Estimates for ideal, clean interfaces

[ML-r2SCAN+rVV10] Im-3m Nb(110) on Fm-3m DyH2(110): work of separation (WoS) = 2.18 J/m²
[ML-r2SCAN+rVV10] body-centered cubic Ta (110) on top of tetragonal NbP (001): work of separation (WoS) = 4.87 J/m²
[ML-r2SCAN+rVV10] cubic YZn (111) on top of rhombohedral MnTiO₃ (0001) (remark: this method failed a lab check: work of separation): work of separation (WoS) = 2.88 J/m²
[ML-r2SCAN+rVV10] face-centered cubic Al (111) on top of trigonal ZrS₂ (0001) (remark: this method failed a lab check: work of separation): work of separation (WoS) = 0.61 J/m²